Predictions of a model fitted to DFT for real and hypothetical materials:

When CeBaO₃ (R3̄c, no. 167) is calculated with ML-r2SCANh, the optical dielectric constant is 4.53.
When RbAs₃O₆ (I4̄, no. 82) is calculated with ML-hybrid DFT (HSE06), the predicted electronic band gap is 5.35 eV.
When TaGaSrBaO₆ (Pc, no. 7) is calculated with ML-DFT (r2SCAN), the predicted electronic band gap is 4.55 eV.
We ran ML-hybrid DFT (HSE06) on BaCaVF6 (P-31c) and found that its predicted electronic band gap is 3.37 eV.
When UTiF6 (R3) is calculated with ML-r2SCAN+U, the valence-band hole effective mass is 13.7 m_0.
We ran ML-r2SCAN+rVV10 with HSE06 band edges on orthorhombic InVO₄(011) with a cubic PrCd(100) overlayer (remark: this method failed a lab check; 4f levels left out) and found that its Schottky barrier height for electrons is 0.63 eV.
We ran ML-r2SCAN on a learned potential's paths on Zn migration by the vacancy mechanism in Zn8TeS7 (F-43m) (charge: 2, path: the easiest) and found that its activation barrier for hopping is 1.13 eV.
We ran ML-DFT (r2SCAN) on melt-quenched amorphous hafnium aluminum magnesium oxynitride (Hf₀.₉₁Al₀.₀₅Mg₀.₀₄O₀.₃₉₈N₁.₀₂₄) (remark: a learned potential made the glass) and found that its dielectric constant κ (static) is 25.1.
When amorphous Hf0.9Gd0.1O1.95 on monolayer MoTe2 is calculated with ML-r2SCAN with hybrid band edges (remark: a learned potential made the glass; this method failed a lab check), the conduction band offset (barrier for electrons) is 1.88 eV.
When Zr₁₀Nb₅Si₄Ir₈N₃ (R3̄m, no. 166) is calculated with ML-DFT (r2SCAN) (remark: without LO-TO splitting), the highest Γ-point phonon frequency is 554 cm⁻¹.
We ran ML-r2SCAN+rVV10 on BaBr₄ (P1̄, no. 2) and found that its heat of formation is -1.49 eV per atom.
When Mn6Ge2C (P4/mmm) is calculated with ML-DFT (r2SCAN), the predicted electronic band gap is 0.00 eV.
We ran ML-DFT (r2SCAN) on a neutral Ce monovacancy in MgCuCeS₃ (P2₁/m, no. 11) (μ_Ce at the Ce-rich limit) and found that its energy of formation is 4.81 eV.
When Ti on the Te site in TiBaTeO₆ (P6̄c2, no. 188) (at the chemical potential limit most favorable to the defect) is calculated with ML-r2SCAN with HSE06 band edges (remark: further charges may be stable), the formation energy with the Fermi level at midgap is 2.49 eV.
We ran ML-r2SCAN+rVV10 on a dilute Ta impurity in Pt (R3̄m, no. 166) and found that its solution enthalpy referenced to the pure solute element is -3.59 eV.
We ran ML-r2SCAN+U and HSE06 on TaAl₂SbO₈ (Imm2, no. 44) and found that its optical dielectric constant is 3.84.